Wherever a method is named below, the value is a machine-learned estimate of what it would give, not a calculation or measurement. Some random noise has been added.

System: Br at a site normally held by Si and Mo at an interstitial site side by side in silicon (remark: all defects neutral); functional: ML-predicted HSE06; binding energy: 1.83 eV.
The table lists the ML-predicted r2SCAN segregation energy per atom (most stable interface position minus a position inside the semiconductor) for an interface between Nb5Si3 and Ge(111) containing an interstitial Ni atom (remark: an idealized interface) as -1.8 eV.
System: a pair of adjacent defects in zinc-blende GaP comprising Cu at an interstitial site and Ru on the Ga sublattice; functional: ML-predicted HSE06; pairing energy (isolated neutral defects minus neutral pair, positive if bound): about 0.91 eV.
Using ML-predicted HSE06, we find that the binding energy (neutral pair relative to its separate neutral parts, positive if bound) for P on the Si sublattice with Li at an interstitial site as its nearest neighbour in SiGe, ordered as zinc blende (the real alloy is random) is 0.7 eV.
What does ML-predicted r2SCAN give for the best-site segregation energy (interface minus semiconductor interior) of a single Pt interstitial in the interfacial region of Rh2Sb/Si(001) (remark: an idealized interface)? -1.7 eV.
At the ML-predicted r2SCAN level, the bulk-to-interface segregation energy for Te substituting for Si at the junction of Ag and Si(110) (remark: an idealized interface) is -2.2 eV.
The ML-predicted HSE06 number for the neutral binding energy (referenced to the two isolated neutral defects, positive if pairing is favoured) of one N atom in place of a host Si atom with the B-on-Si substitution as its nearest neighbour in SiGe, ordered as zinc blende (the real alloy is random) is about 1.1 eV.
The table lists the ML-predicted HSE06 pair binding energy for substitutional Ge on the W site adjacent to Nb at a site normally held by W in bulk 2H-WSe2 (remark: all defects neutral) as 0.2 eV.
Evaluating the binding energy of the added interstitial for one S atom in an interstitial position added to the vacancy-centred Ge4V cluster in Si (remark: all defects neutral) with ML-predicted HSE06 gives 4.17 eV.
The predicted defect-defect binding energy for the nearest-neighbour pair of an extra Mo atom between lattice sites and Br on the O sublattice in GeO2 (P42/mnm) (remark: all defects neutral), using ML-predicted HSE06, is -0.4 eV.
